Estimates for ideal, clean interfaces

[surrogate r2SCAN+rVV10] MgAu(100) [Pm3̄m] on top of ScRh₃(100) [Pm3̄m]: ideal work of separation (W_sep) = 3.41 J m-2
[surrogate r2SCAN+rVV10] Cu₃Al(001) [Pmmn] on top of Ag(100) [Fm3̄m]: ideal work of separation (W_sep) = 2.24 J m-2
[surrogate r2SCAN+rVV10] I41/amd Sn(100) on P21/c MoO2(10-1): ideal work of separation (W_sep) = 0.71 J m-2
[surrogate r2SCAN+rVV10] Zr₅Si₃(101̄0) [P6₃/mcm] on top of Zr₅Al₃C(101̄0) [P6₃/mcm]: ideal work of separation (W_sep) = 4.11 J m-2